Machine-learning estimates, not calculations

| Formula | Symmetry | System | Theory | Remark | Result |
|---|---|---|---|---|---|
| polar orthorhombic HfO$_2$ | Pca2$_1$ | nearest-neighbor Ba$_\text{Hf}$–Cu$_\text{i}$ pair | estimated hybrid DFT (HSE06) | - | binding energy (positive if they attract) (Ba_Hf(-2) + Cu_i(+1) → Ba_Hf–Cu_i(-1)) 0.66 eV |
| 2H-WS2 | P63/mmc | Hf on W's site next to Ta on W's site | ML-hybrid DFT (HSE06) | - | binding energy (positive if they attract) (Hf_W(-1) + Ta_W(-1) → Hf_W–Ta_W(-2)) -0.52 eV |
| GaAs | - | Br replacing As adjacent to the Ga vacancy | estimated hybrid DFT (HSE06) | shallow levels aren't counted | transition level above valence band (0/-1) 0.26 eV |
| cubic ZnTe | - | interstitial Cu atom next to an interstitial vanadium atom | surrogate hybrid DFT (HSE06) | shallow levels aren't counted | transition level above valence band (0/-1) 2.13 eV |